# Approximate values from a learned model for real and hypothetical materials

We ran ML-r²SCAN, quasi-harmonic to first order on hexagonal Bi2 Mg2 Ni2 Se1 Te1 (P-6m2) and found that its direction-averaged linear expansion coefficient αL(300 K) computed with the r2SCAN functional is 17 ×10⁻⁶ K⁻¹. When hexagonal La2 Pd1 Si3 (P6/mmm) is calculated with ML-r²SCAN, the compression modulus is 97 GPa. We ran ML-r²SCAN on the Y_Pt + Pt_Y antisite pair in tetragonal Ba2 Pt7 Rh1 Sc4 Sn3 Y1 (P-4m2) (charge: 0) and found that its antisite pair formation energy (nearby sites) is 2.7 eV. When W migration by the vacancy mechanism in ScW7 (Im-3m) (path: the easiest) is calculated with ML-r²SCAN on a learned potential's paths, the diffusion energy barrier is 2.3 eV.